According to ML-DFT-r2SCAN, orthorhombic TiSr₂RaO₅ [Immm, #71] has a transverse contraction ratio of 0.269.
At the ML-r2SCAN+rVV10 level, rhombohedral CdCaCs₂Cl₆ [R-3m, #166] shows a predicted lowest direct bandgap of 4.88 eV.
At the ML-r2SCAN and PBEsol+U level, orthorhombic SnCoAgS₄ [Imma, #74] shows a frequency of the strongest IR mode of 303 cm^-1.
According to ML-DFT-r2SCAN, monoclinic Y₄CBr₅ [C2/m, #12] has a Young's modulus of 53 GPa.
According to ML-DFT-r2SCAN, tetragonal CdIrSc₂ [P4/mmm, #123] has a ρλ along the worst axis of 16.9 ×10⁻¹⁶ Ω m².
According to ML-r2SCAN+U, hexagonal NiBaO₃ [P6₃cm, #185] has a ΔE to next VB (same spin) of 0.001 eV.
At the ML-DFT-r2SCAN level, cubic Cr₁₂GaSi₇Ni₁₆C [Fm-3m, #225] shows a max. atomic moment of 2.55 Bohr magnetons.
At the ML-DFT-r2SCAN level, monoclinic AgTbBaTe₃ [C2/m, #12] (remark: 4f levels left out) shows a predicted lowest direct bandgap of 0.95 eV.
At the ML-r2SCAN+U level, monoclinic ordered Sn₀.₅Si₀.₅FeO₂ [Cm, #8] (T/K = 300) shows a median phonon lifetime (heat-carrying modes) of 6.4 ps.
At the ML-DFT-r2SCAN level, a neutral Ni vacancy in Ni2HfO4 [Fd-3m] (Ni-rich) shows an unrelaxed E_form of 5.4 eV.
According to ML-DFT-r2SCAN, orthorhombic CaBaSiO₄ [P2₁2₁2₁, #19] has a longitudinal piezoelectric g constant maximised over direction of 6 mV m/N.
At the ML-DFT-r2SCAN level, orthorhombic Ga₃IrHf₄ [Pmm2, #25] shows a 66 component of the elastic stiffness tensor in Voigt notation of 129.7 GPa.
According to ML-r2SCAN+rVV10, monoclinic ordered Bi₂Sb₁.₅As₀.₅Rh [C2/m, #12] has a mass per unit volume of 9.5 g/cm³.
According to ML-DFT-r2SCAN, orthorhombic Ba₂Eu₂Mn₃Sb₄Pt [Imm2, #44] has a mean sound speed of 2.19 km s⁻¹.
According to ML-DFT-r2SCAN, Nb2Sn [Pnnm] has an interband ε2 at 1 eV of 37.1.
According to ML-r2SCAN+rVV10 shifted to the HSE06 gap, Ce2H2ICl3 [P3m1] has a refractive index for 589 nm light polarised normal to the c axis of 1.94.